{"formula": "tetragonal AlCoPdPt intermetallic", "sg": "I-4m2", "xc": "ML-r²SCAN", "interband ε2 (0.75 eV)": 25}
{"formula": "rhombohedral Th24Np9Mn4Ni8F3", "sg": "R3m", "xc": "ML-r2SCAN+rVV10", "interband ε2 (0.75 eV)": 82}
{"formula": "BaMg4Zn5", "sg": "P4/mmm", "xc": "ML-r²SCAN", "interband ε2 (0.75 eV)": 72}
{"formula": "monoclinic AgPd7S8 (silver palladium sulfide)", "sg": "P2/m", "xc": "ML-r2SCAN+rVV10", "interband ε2 (0.75 eV)": 10}
{"formula": "tetragonal Ni2CrSe4 (nickel chromium selenide)", "sg": "I4/mmm", "xc": "ML-r²SCAN", "interband ε2 (0.75 eV)": 29}
{"formula": "tetragonal TiAl6Zn2Ag6 intermetallic", "sg": "P4/mmm", "xc": "ML-r²SCAN", "interband ε2 (0.75 eV)": 69}
{"formula": "orthorhombic ZrAuAl intermetallic", "sg": "Pnma", "xc": "ML-r²SCAN", "interband ε2 (0.75 eV)": 37}
{"formula": "tetragonal La2Rh3CuGe4 (lanthanum rhodium copper germanide)", "sg": "P-4m2", "xc": "ML-r²SCAN", "interband ε2 (0.75 eV)": 55}
{"formula": "monoclinic TaRu5Sb4 (tantalum ruthenium antimonide)", "sg": "C2/m", "xc": "ML-r²SCAN", "interband ε2 (0.75 eV)": 28}
{"formula": "cubic CaPd4Si12 (calcium palladium silicide)", "sg": "Im-3", "xc": "ML-r²SCAN", "interband ε2 (0.75 eV)": 81}
{"formula": "orthorhombic La3Cu2Sn7 intermetallic", "sg": "Cmmm", "xc": "ML-r²SCAN", "interband ε2 (0.75 eV)": 59}
{"formula": "PtRhSe4", "sg": "P2/m", "xc": "ML-r2SCAN+rVV10", "interband ε2 (0.75 eV)": 21}
{"formula": "BaInSi", "sg": "P213", "xc": "ML-r²SCAN", "interband ε2 (0.75 eV)": 16}
{"formula": "MgSc4TiIn6Pt4", "sg": "P1", "xc": "ML-r²SCAN", "interband ε2 (0.75 eV)": 38}
{"formula": "orthorhombic La2Pt9Mg intermetallic", "sg": "Cmmm", "xc": "ML-r²SCAN", "interband ε2 (0.75 eV)": 51}
{"formula": "monoclinic LaSnGe4Ir3Ru2", "sg": "C2/m", "xc": "ML-r²SCAN", "interband ε2 (0.75 eV)": 25}